Estimated by a model fitted to DFT

4H-SiC (P63mc), B on Si's site next to Pt on Si's site by surrogate HSE06 -> binding energy (positive if they attract) (B_Si(-1) + Pt_Si(0) → B_Si–Pt_Si(-1)) 0.26 eV
wurtzite AlN (#186), O_i-Sc_Al pair by estimated HSE06 -> binding energy (positive if they attract) (Sc_Al(0) + O_i(-2) → Sc_Al–O_i(-2)) 0.77 eV
bixbyite In2O3 (Ia-3), As on O's site next to interstitial Mn by ML-estimated HSE06 -> binding energy (positive if they attract) (As_O(-1) + Mn_i(+2) → As_O–Mn_i(+1)) 1.39 eV
wurtzite ZnO (P63mc), Sn on Zn's site next to interstitial Cr by estimated HSE06 -> binding energy (positive if they attract) (Fermi level at the valence band's top) -2.3 eV
cubic ZnTe, V_Zn-Cd_Zn pair by ML-predicted HSE06 -> binding energy (positive if they attract) (Cd_Zn(0) + v_Zn(0) → Cd_Zn–v_Zn(0)) 0.24 eV
antiferrodistortive TiSrO3, Ge_Ti-Al_Sr pair by surrogate HSE06 -> binding energy (positive if they attract) (between neutral defects) -0.11 eV
corundum (Al2O3), In_Al-As_O pair by ML-predicted HSE06 -> binding energy (positive if they attract) (As_O(+5) + In_Al(0) → As_O–In_Al(+5)) 0.63 eV
hexagonal La2O3 (#164), Ta_La-Sn_La pair by estimated HSE06 -> binding energy (positive if they attract) (Sn_La(+1) + Ta_La(+2) → Sn_La–Ta_La(+3)) 0.31 eV
rutile SnO2, Li_i-Sr_Sn pair by estimated HSE06 -> binding energy (positive if they attract) (Sr_Sn(-2) + Li_i(+1) → Sr_Sn–Li_i(-1)) 1.15 eV
β-Si3N4, Zr_Si-In_Si pair by ML-estimated HSE06 -> binding energy (positive if they attract) (between neutral defects) 0.08 eV
diamond cubic Si (#227), Mn_i-C_Si pair by ML-HSE06 -> binding energy (positive if they attract) (between neutral defects) 0.19 eV
zinc-blende SiGe, Si_Ge-Mg_Ge pair, modeled as an ordered alloy by ML-predicted HSE06 -> binding energy (positive if they attract) (between neutral defects) 0.42 eV
zinc-blende GaAs (F-43m), interstitial F next to interstitial H by surrogate HSE06 -> binding energy (positive if they attract) (F_i(-1) + H_i(+1) → F_i–H_i(0)) 0.95 eV
zircon-type ZrSiO4, Hf_Si-Al_Si pair by ML-estimated HSE06 -> binding energy (positive if they attract) (Al_Si(+1) + Hf_Si(+1) → Al_Si–Hf_Si(+2)) 0.11 eV
rhombohedral AlLaO3 (#167), V_La-W_La pair by ML-HSE06 -> binding energy (positive if they attract) (W_La(+3) + v_La(0) → W_La–v_La(+3)) 0.51 eV
zinc-blende BAs, H_i-In_B pair by estimated HSE06 -> binding energy (positive if they attract) (In_B(0) + H_i(0) → In_B–H_i(0)) 0.15 eV
C (Fd-3m), As on C's site next to Mo on C's site by ML-predicted HSE06 -> binding energy (positive if they attract) (As_C(+1) + Mo_C(0) → As_C–Mo_C(+1)) 0.07 eV
monoclinic HfO2 (P21/c), As on Hf's site next to Lu on Hf's site by ML-predicted HSE06 -> binding energy (positive if they attract) (between neutral defects) 3.46 eV
monoclinic ZrO2 (#14), Co_i-Sr_Zr pair by ML-predicted HSE06 -> binding energy (positive if they attract) (Sr_Zr(-2) + Co_i(+1) → Sr_Zr–Co_i(-1)) 0.72 eV
rutile (TiO2), Y_Ti-Li_Ti pair by estimated HSE06 -> binding energy (positive if they attract) (between neutral defects) 0.86 eV
zinc-blende ZnSe (#216), Li_i-As_Se pair by estimated HSE06 -> binding energy (positive if they attract) (Fermi level at mid-gap) 0.63 eV
zinc-blende InP (F-43m), F on P's site next to a vacancy of P by ML-predicted HSE06 -> binding energy (positive if they attract) (F_P(+1) + v_P(-1) → F_P–v_P(0)) 0.95 eV
rutile GeO2 (P42/mnm), C on O's site next to N on O's site by ML-estimated HSE06 -> binding energy (positive if they attract) (C_O(-2) + N_O(-1) → C_O–N_O(-3)) -0.5 eV
CuAu-I ordered GaInAs2 (#115), Cu_i-Zr_In pair, modeled as an ordered alloy by ML-HSE06 -> binding energy (positive if they attract) (between neutral defects) -0.22 eV
wurtzite GaN (#186), Ni_i-Ga_i pair by ML-predicted HSE06 -> binding energy (positive if they attract) (Ga_i(+1) + Ni_i(0) + 2 e⁻ → Ga_i–Ni_i(-1)) 0.82 eV
2H-MoS2, Cu_i-C_S pair by estimated HSE06 -> binding energy (positive if they attract) (Fermi level at the valence band's top) 0.65 eV
HfSiO4 (I41/amd), Ni on Hf's site next to a vacancy of Si by estimated HSE06 -> binding energy (positive if they attract) (Ni_Hf(0) + v_Si(+2) → Ni_Hf–v_Si(+2)) 1.34 eV
rock-salt MgO, Sb_Mg-Li_Mg pair by estimated HSE06 -> binding energy (positive if they attract) (Li_Mg(-1) + Sb_Mg(+3) → Li_Mg–Sb_Mg(+2)) 1.36 eV
alpha-quartz SiO2 (#154), F_i-Cu_i pair by surrogate HSE06 -> binding energy (positive if they attract) (between neutral defects) 5.87 eV
β-Ga2O3 (C2/m), Ti on Ga's site next to interstitial Li by surrogate HSE06 -> binding energy (positive if they attract) (between neutral defects) 0.03 eV
cubic CaF2, Si_Ca-Sc_Ca pair by estimated HSE06 -> binding energy (positive if they attract) (Sc_Ca(0) + Si_Ca(0) → Sc_Ca–Si_Ca(0)) 0.89 eV
2H-WSe2, V_W-Ca_W pair by ML-estimated HSE06 -> binding energy (positive if they attract) (between neutral defects) 2.46 eV